# ML estimates for real and hypothetical materials (not calculations)

| Formula | Theory | Remark | Static relative permittivity εr |
|---|---|---|---|
| a-(HfO₂)₀.₆₃₆(B₂O₃)₀.₁₃₆(MgO)₀.₂₂₇ | ML-DFT-r2SCAN | a learned potential made the glass | 14 |
| a-La₀.₆₂Zr₀.₃₈O₁.₅₇N₀.₀₈ | ML-DFT-r2SCAN | a learned potential made the glass | 25 |
| a-W₂₇Te₂₃Se₅₀ (at.%) | ML-DFT-r2SCAN | a learned potential made the glass | 15 |
| a-(Ga₂O₃)₀.₄₁₈(ZnO)₀.₂₈₄(SnO₂)₀.₂₅₅(MgO)₀.₀₄₃ | ML-DFT-r2SCAN | a learned potential made the glass | 12 |
| a-Al₀.₄₇Si₀.₃₁Hf₀.₂₂O₀.₇₇N₀.₆₆ | ML-DFT-r2SCAN | a learned potential made the glass | 11 |
| a-(Ta₂O₅)₀.₇₉(Y₂O₃)₀.₂₁ | ML-DFT-r2SCAN | a learned potential made the glass | 19 |
| a-(Ta₂O₅)₀.₆₁₂(PbO)₀.₂₇₆(La₂O₃)₀.₁₁₂ | ML-DFT-r2SCAN | a learned potential made the glass | 20 |
| a-B₂O₃–Y₂O₃ (62 mol% B₂O₃, 38 mol% Y₂O₃) | ML-DFT-r2SCAN | a learned potential made the glass | 10 |
| a-Si₀.₄₉Y₀.₂₆Al₀.₂₅O₀.₇₅N₀.₆₆ | ML-DFT-r2SCAN | a learned potential made the glass | 11 |
| a-Al₁₇Te₄₁Se₄₂ (at.%) | ML-DFT-r2SCAN | a learned potential made the glass | 20 |
| amorphous N53Al38Ti9 oxide | ML-DFT-r2SCAN | a learned potential made the glass | 7.4 |
| amorphous Sb23Al27Si34Se16 | ML-DFT-r2SCAN | a learned potential made the glass | 16 |
| a-Si₇₂H₂₈ (2.263 g/cm3) | ML-DFT-r2SCAN | a learned potential made the glass | 14 |
| a-(ZnO)₀.₆₉₉(Al₂O₃)₀.₁₃₃(In₂O₃)₀.₀₇₂(GeO₂)₀.₀₉₆ | ML-DFT-r2SCAN | a learned potential made the glass | 12 |
| a-(SrO)₀.₈₁₇(La₂O₃)₀.₁₈₃ | ML-DFT-r2SCAN | a learned potential made the glass | 17 |
| a-(TeO₂)₀.₈₃(Al₂O₃)₀.₁₇ | ML-DFT-r2SCAN | a learned potential made the glass | 15 |
| amorphous Si44Zn29Ga27 oxide | ML-DFT-r2SCAN | a learned potential made the glass | 8 |
| a-(Al₂O₃)₀.₂₇₄(HfO₂)₀.₃₈₂(MgO)₀.₃₄₄ | ML-DFT-r2SCAN | a learned potential made the glass | 12 |
| a-Nb₄₂N₂₈H₃₀ (at.%, 1.986 g/cm3) | ML-DFT-r2SCAN | a learned potential made the glass | 16 |
| amorphous Ge42Ag10Te19Se29 | ML-DFT-r2SCAN | a learned potential made the glass | 26 |
| a-Ta₂O₅–Nb₂O₅ (96 mol% Ta₂O₅, 4 mol% Nb₂O₅) | ML-DFT-r2SCAN | a learned potential made the glass | 20 |
| amorphous Al53Pb25Ta12Bi10 oxide | ML-DFT-r2SCAN | a learned potential made the glass | 14 |
| a-(SiO₂)₀.₇₆₅(Al₂O₃)₀.₁₅₄(Nb₂O₅)₀.₀₈ | ML-DFT-r2SCAN | a learned potential made the glass | 5.4 |
| amorphous Si91Sr9 oxynitride with 59% N | ML-DFT-r2SCAN | a learned potential made the glass | 8 |
| amorphous C80Bi20 oxide | ML-DFT-r2SCAN | a learned potential made the glass | 10 |
| a-Si₀.₆₅Al₀.₃₅O₁.₀₇N₀.₅ | ML-DFT-r2SCAN | a learned potential made the glass | 6.8 |
| a-(Ta₂O₅)₀.₂₇₈(SiO₂)₀.₄₉₆(Nb₂O₅)₀.₂₂₆ | ML-DFT-r2SCAN | a learned potential made the glass | 12 |
| a-(HfO₂)₀.₆₅₂(SiO₂)₀.₂₇₈(Al₂O₃)₀.₀₇ | ML-DFT-r2SCAN | a learned potential made the glass | 13 |
| a-(Li₂O)₀.₅₁₅(BaO)₀.₄₈₅ | ML-DFT-r2SCAN | a learned potential made the glass | 13 |
| a-Si₀.₅₃Al₀.₄₇O₁.₅₄N₀.₁₅ | ML-DFT-r2SCAN | a learned potential made the glass | 6.1 |
| Co₇₀Si₃₀ metallic glass | ML-DFT-r2SCAN | a learned potential made the glass | 15 |
| a-(ZrO₂)₀.₈(WO₃)₀.₂ | ML-DFT-r2SCAN | a learned potential made the glass | 21 |